Estimated by a model fitted to DFT

Formula, Method, Remark, Work of separation [J/m²]
CrB(111) (Cmcm) with a Cu3Al(100) (Pmmn) overlayer, ML-predicted r2SCAN+rVV10, -, 3.25
P42/mnm CrO2(100) on Fd-3m LaNi2(110), ML-predicted r2SCAN+rVV10, -, 3.82
TaNi3(001) (Pmmn) with a TiB2(10-11) (P6/mmm) overlayer, ML-predicted r2SCAN+rVV10, -, 4.62
W(110) (Pm-3n) with an YB2(10-11) (P6/mmm) overlayer, ML-predicted r2SCAN+rVV10, -, 3.53
P63/mmc NiSb(0001) on Pm-3m PrB6(111), ML-predicted r2SCAN+rVV10, -, 2.45
BiFeO3(11-20) (R3c) with a LaAlO3(10-14) (R-3c) overlayer, ML-predicted r2SCAN+rVV10, -, 3.2
BiAlO3(11-20) (R3c) with a Gd2Sn2O7(110) (Fd-3m) overlayer, ML-predicted r2SCAN+rVV10, -, 1.38
CoAl(110) on a C40-structured TaSi2(11−21) substrate, ML-predicted r2SCAN+rVV10, "this method has passed no lab check, and failed one on pairs that react", 3.58
Pb(001) on a V-terminated cubic perovskite-structured SrVO3(001) substrate, ML-predicted r2SCAN+rVV10, "this method has passed no lab check, and failed one on pairs that react", 0.59
IrGe4(0001) (P3121) with a MoP(0001) (P-6m2) overlayer, ML-predicted r2SCAN+rVV10, -, 4.01
Immm Nb3B4(101) on I4/mmm La2BiO2(101), ML-predicted r2SCAN+rVV10, -, 2.11
Ta4N5(100) (I4/m) with a Pt(100) (Fm-3m) overlayer, ML-predicted r2SCAN+rVV10, -, 3.86
CdBr2(0001) (P63mc) [4H polytype] with a Pb3O4(110) (Pbam) overlayer, ML-predicted r2SCAN+rVV10, -, 0.22
P4/mmm TaRu(110) on Fdd2 Ag2O3(010), ML-predicted r2SCAN+rVV10, this method failed a lab check: work of separation, 8.28
Sb2S3(100) (Pnma) with a Ru5Si3(110) (Pbam) overlayer, ML-predicted r2SCAN+rVV10, this method failed a lab check: work of separation, 1.93
Ga2AsP(001) (P-4m2) [zincblende (100)] with a Sb2Se3(100) (Pnma) overlayer, ML-predicted r2SCAN+rVV10, -, 0.4
CuInS2(110) (I-42d) with a Co(111) (Fm-3m) overlayer, ML-predicted r2SCAN+rVV10, this method failed a lab check: work of separation, 1.9
Ni3Sn4(001) (C2/m) with a TiB(001) (Pnma) overlayer, ML-predicted r2SCAN+rVV10, -, 3.39
CaZn2P2(0001) (P-3m1) with a TaSi2(0001) (P6422) overlayer, ML-predicted r2SCAN+rVV10, this method failed a lab check: work of separation, 1.67
Ti6Ge5(110) (Ibam) with a Ta5N6(0001) (P63/mcm) overlayer, ML-predicted r2SCAN+rVV10, -, 2.66
Pt(111) on a X2 oxyorthosilicate-structured Y2SiO5(001) substrate, ML-predicted r2SCAN+rVV10, this method failed a lab check: a work of adhesion's change between two substrates, 1.19
SrCl2(110) (Fm-3m) with a Hf(0001) (P63/mmc) overlayer, ML-predicted r2SCAN+rVV10, this method failed a lab check: work of separation, 0.76
Hf3Te2(001) (I4/mmm) with a LaS(100) (Fm-3m) overlayer, ML-predicted r2SCAN+rVV10, -, 0.79
ZnSe(111)A (F-43m) with a Ti(0001) (P63/mmc) overlayer, ML-predicted r2SCAN+rVV10, this method failed a lab check: work of separation, 2.35